Output of a DFT surrogate for known or invented materials (not first-principles results).

crystal  method  remark  low-frequency dielectric constant
amorphous Ge63Se22Si15 oxide  ML-DFT (r2SCAN)  a learned potential made the glass  5.8
a-Hf0.73Y0.27O0.93N0.62  ML-DFT (r2SCAN)  a learned potential made the glass  23
a-SiO2-P2O5-BaO (molar ratio 52.8:25.8:21.4)  ML-DFT (r2SCAN)  a learned potential made the glass  5.9
amorphous Ta74Zn26 oxide  ML-DFT (r2SCAN)  a learned potential made the glass  18
amorphous Ge42Hf32Nb26 oxide  ML-DFT (r2SCAN)  a learned potential made the glass  12
a-ZnO-Al2O3 (molar ratio 73.4:26.6)  ML-DFT (r2SCAN)  a learned potential made the glass  10
amorphous Si51Mo49 oxynitride with 29% N  ML-DFT (r2SCAN)  a learned potential made the glass  10
a-HfO2-Al2O3-CaO (molar ratio 59.3:23.5:17.3)  ML-DFT (r2SCAN)  a learned potential made the glass  14
a-ZnO-WO3-In2O3 (molar ratio 71.6:23.2:5.3)  ML-DFT (r2SCAN)  a learned potential made the glass  14
amorphous Ti80Ge20 oxide  ML-DFT (r2SCAN)  a learned potential made the glass  23
a-SnO2-In2O3-Al2O3 (molar ratio 88.9:8.3:2.8)  ML-DFT (r2SCAN)  a learned potential made the glass  15
a-In2O3-MgO-SnO2 (molar ratio 62.6:24.4:13)  ML-DFT (r2SCAN)  a learned potential made the glass  15
amorphous Nb71Zr29 oxide  ML-DFT (r2SCAN)  a learned potential made the glass  23
a-Al2O3-P2O5 (molar ratio 63:37)  ML-DFT (r2SCAN)  a learned potential made the glass  5.8
a-Te57Si19Ge12Sb12  ML-DFT (r2SCAN)  a learned potential made the glass  19
a-In2O3-ZnO-TiO2-Bi2O3 (molar ratio 18.6:37.2:34.6:9.6)  ML-DFT (r2SCAN)  a learned potential made the glass  21